All results below come from a machine-learned surrogate that estimates what the named method would give; none is a calculation or measurement. Some random noise has been added.

The estimated r2SCAN value of the segregation energy (best interface site versus semiconductor bulk, negative values favour pile-up) for aluminum on the Ge sublattice at the boundary between Ge(100) and a film of Sc5Si3 (remark: an idealized interface) is -0.94 eV.
For an interstitial fluorine atom at the junction of Ta5Si3 and Si(111) (remark: an idealized interface), we find the estimated r2SCAN interfacial segregation energy (energy at the preferred interface site, taking the semiconductor interior as zero) to be -1.0 eV.
The binding energy (neutral pair from neutral constituents, positive means attraction) for Li on Ge's site next to interstitial Ta in zinc-blende SiGe (F-43m, an ordered alloy), according to estimated HSE06, is 2.2 eV.
We report the estimated r2SCAN best-site segregation energy for the ZrSi2/Ge(111) heterointerface hosting the zirconium interstitial (remark: an idealized interface) as -2.4 eV.
The entry for the interface between La(111) and TiN(001) containing boron at an areal density of 9.0 nm^-2 (remark: not checked against measurements) records the estimated r2SCAN work of separation (relaxed, with the impurity staying on whichever surface gives the lower energy) as 1.57 J/m2.
The table lists the estimated r2SCAN film-substrate work of separation (including relaxation, with the impurity remaining on the surface where it is more stable) for the Bi(0001)/OsB2(110) interface with 9.0e14 sulfur atoms per square centimetre (remark: not checked against measurements) as 0.1 J/m2.
Q: What is the estimated HSE06 pair binding energy (energy released on pairing) for neutral pair from neutral constituents for the nitrogen-rhenium pair (N$_\text{i}$–Re$_\text{B}$) in h-BN (P6$_{3}$/mmc)? A: 2.4 eV.
Within the estimated r2SCAN approximation, the segregation energy (final minus initial energy as the dopant leaves the semiconductor interior for the best interface site) for interstitial carbon at the interface of GdSi2 on Si(110) (remark: an idealized interface) takes the value about -2.44 eV.
Turning to the H_i defect at the interface that Si(111) forms with Re (remark: an idealized interface), the estimated r2SCAN interfacial segregation energy amounts to about -1.1 eV.
